Machine-learning estimates, not calculations

Pnma BaCO3 (001) grown on Pnma Ca2SiO4 (110) by ML-r2SCAN+rVV10 → separation work 1.2 J/m²
I-42d CdSiAs2 (101) grown on I-42d AgGaSe2 (101) by ML-r2SCAN+rVV10 → separation work 0.8 J/m²
P63/mmc Re (0001) grown on I-42d CuInS2 (103) by ML-r2SCAN+rVV10 (remark: this method failed a lab check: work of separation) → separation work 2.8 J/m²
AgMg (110) on top of Y2O3 (110) by ML-r2SCAN+rVV10 (remark: this method failed a lab check: a work of adhesion's change between two substrates) → ideal work of separation (W_sep) 1.4 J/m²
Pm-3m AuZn (111) grown on P-3m1 HfS2 (0001) by ML-r2SCAN+rVV10 (remark: this method failed a lab check: work of separation) → separation work 0.6 J/m²
Pnma Ir3Si4 (100) grown on Fd-3m C (100) by ML-r2SCAN+rVV10 (remark: this method failed a lab check: work of separation) → separation work 4.6 J/m²
I-42d ZnSnP2 (110) grown on Cmcm Sr2Ta2O7 (010) by ML-r2SCAN+rVV10 → separation work 0.8 J/m²
Fm-3m TiC (100) grown on Fm-3m BaS (100) by ML-r2SCAN+rVV10 (remark: this method failed a lab check: work of separation) → separation work 0.7 J/m²
Fm-3m NiSi2(110) on Fm-3m PtSn2(111) by ML-r2SCAN+rVV10 → separation work 1.3 J/m²
Au (001) on top of TiSi (001) by ML-r2SCAN+rVV10 (remark: this method has passed no lab check, and failed one on pairs that react) → ideal work of separation (W_sep) 2.7 J/m²
Pnma IrGe (011) grown on Pmn21 Te2SO7 (010) by ML-r2SCAN+rVV10 (remark: this method failed a lab check: work of separation) → separation work 0.3 J/m²
I4/mcm Cr5B3(101) on Pm-3n Nb3Te(110) by ML-r2SCAN+rVV10 → separation work 5.7 J/m²
Cmcm NiB (010) grown on F-43m ZnSe (110) by ML-r2SCAN+rVV10 (remark: this method failed a lab check: work of separation) → separation work 0.8 J/m²
P21212 Pd7Se4 (010) grown on P-3m1 BaMg2P2 (10-11) by ML-r2SCAN+rVV10 (remark: this method failed a lab check: work of separation) → separation work 1.7 J/m²
Fm-3m LaMg3 (110) grown on Pm-3m TaIr3 (100) by ML-r2SCAN+rVV10 → separation work 3.8 J/m²
Pm-3m Ti3AlC(100) on Pm-3m SrTl(111) by ML-r2SCAN+rVV10 → separation work 1.7 J/m²